Estimated by a model fitted to DFT

baddeleyite-type HfO2, V_O-Cr_i complex by ML-estimated HSE06 (remark: shallow levels aren't counted) -> +1/0 level relative to the VBM 4.02 eV
hexagonal La2O3, nearest-neighbor pair of the La vacancy and Sb in place of one La atom by ML-estimated HSE06 (remark: shallow levels aren't counted) -> position of the -3/-5 level above the VBM 4.57 eV
SiGe, ordered as zinc blende (the real alloy is random), nitrogen atom occupying a silicon site paired with a vacancy on the germanium site by ML-estimated HSE06 (remark: shallow levels aren't counted) -> ε(-1/-2) referenced to the valence band edge 0.87 eV
sapphire (Al2O3), Si in place of one Al atom next to Te in place of one O atom by ML-HSE06 -> energy gain upon Si_Al(+1) + Te_O(+4) → Si_Al–Te_O(+5) -1.04 eV
bixbyite In2O3, single Mn atom replacing In and Zr occupying one In site side by side by ML-predicted HSE06 -> reaction energy gain for Mn_In(0) + Zr_In(+1) → Mn_In–Zr_In(+1) 0.13 eV
Hf0.5Zr0.5O2 in hafnia's polar orthorhombic form, with Hf and Zr in alternate (001) planes, Zn on Hf's site next to interstitial Cr by ML-HSE06 -> pair binding energy at total charge -4 0.27 eV
MgO (Fm-3m), Nb-on-Mg substitution paired with one Lu atom in place of a host Mg atom at nearest-neighbour distance by ML-estimated HSE06 -> binding energy with the Fermi level at mid-gap -0.69 eV
C (Fd-3m), Si on C's site next to Sn on C's site by ML-predicted HSE06 -> binding energy (attraction positive) for Si_C(0) + Sn_C(0) + 2 h⁺ → Si_C–Sn_C(+2) -1.79 eV
cubic BAs (F-43m), single B interstitial directly beside the Ti_B substitutional defect by ML-HSE06 -> binding energy (positive if they attract) (Ti_B(0) + B_i(0) → Ti_B–B_i(0)) 1.27 eV
diamond cubic Si (Fd-3m), substitutional silver on the silicon sublattice next to germanium substituting for silicon by ML-predicted HSE06 -> defect-pair binding energy for Ag_Si(-1) + Ge_Si(0) → Ag_Si–Ge_Si(-1) 0.11 eV
Ge, diffusing Se interstitials, q = +2, diamond-cubic by estimated r2SCAN -> migration enthalpy 1.3 eV
beta-Ga2O3, nearest-neighbor pair of a F_i interstitial and B substituting for Ga by ML-estimated HSE06 -> binding energy (positive if they attract) (B_Ga(0) + F_i(-1) → B_Ga–F_i(-1)) 0.31 eV